Machine-learning estimates, not calculations

surrogate r2SCAN+rVV10 predicts that Mg3Nb6O11(11-20) [P-3m1] on top of Bi2Sn2O7(110) [Fd-3m] has a work of separation of 2.48 J/m².
surrogate r2SCAN+rVV10 predicts that Pm-3m ZrIr3(110) on Pna21 CdP2(100) (remark: this method failed a lab check: work of separation) has a work of separation of 2.96 J/m².